* Hf2AuAl3 (No. 166): ML-r2SCAN unscreened Drude plasma frequency ħω_p 4.0 eV
* AlCu3SnAu (No. 191): ML-r2SCAN unscreened Drude plasma frequency ħω_p 6.3 eV
* PdTe3 (P2/m): ML-r2SCAN unscreened Drude plasma frequency ħω_p 5.9 eV
* Mg4Co7Sb6 (No. 229): ML-r2SCAN unscreened Drude plasma frequency ħω_p 1.9 eV
* Sm2Co2SiSnGe6 (No. 187): ML-r2SCAN unscreened Drude plasma frequency ħω_p 3.1 eV
* TiAl2V11C7N2 (No. 156): ML-r2SCAN unscreened Drude plasma frequency ħω_p 2.6 eV
* Pd5Pt6Al (Immm): ML-r2SCAN unscreened Drude plasma frequency ħω_p 4.7 eV
* Ba2Pd4Ga3Sb (No. 115): ML-r2SCAN unscreened Drude plasma frequency ħω_p 3.9 eV
* Li15Si4 (No. 220): ML-r2SCAN unscreened Drude plasma frequency ħω_p 1.5 eV
* V3Cr2Co (No. 123): ML-r2SCAN unscreened Drude plasma frequency ħω_p 4.2 eV
* Fe2Al2SiB6 (Cmmm): ML-r2SCAN unscreened Drude plasma frequency ħω_p 3.7 eV
* Hf4ZrGa6Fe (No. 123): ML-r2SCAN unscreened Drude plasma frequency ħω_p 3.4 eV
* PdNi2Al4 (No. 11): ML-r2SCAN unscreened Drude plasma frequency ħω_p 5.3 eV
* Sc5OSe4 (C2/m): ML-r2SCAN+rVV10 unscreened Drude plasma frequency ħω_p 2.8 eV
* YV4Ni2Pb2 (No. 44): ML-r2SCAN unscreened Drude plasma frequency ħω_p 1.8 eV
* Zn6InTe (No. 150): ML-r2SCAN unscreened Drude plasma frequency ħω_p 5.4 eV
* NbPtZn2 (No. 11): ML-r2SCAN unscreened Drude plasma frequency ħω_p 4.1 eV
* Sc2InP (No. 166): ML-r2SCAN unscreened Drude plasma frequency ħω_p 4.0 eV
* Mg3ZnGa (No. 63): ML-r2SCAN unscreened Drude plasma frequency ħω_p 7.0 eV
* Ta4Ti3Zn4 (No. 156): ML-r2SCAN unscreened Drude plasma frequency ħω_p 2.6 eV
* Ir7SbP2 (I4/mmm): ML-r2SCAN unscreened Drude plasma frequency ħω_p 4.0 eV
* In2RuPd (No. 225): ML-r2SCAN unscreened Drude plasma frequency ħω_p 4.9 eV
* Ca2NiIr3Pt4 (No. 115): ML-r2SCAN unscreened Drude plasma frequency ħω_p 3.7 eV
* Y3GaSi3 (Imm2): ML-r2SCAN unscreened Drude plasma frequency ħω_p 3.3 eV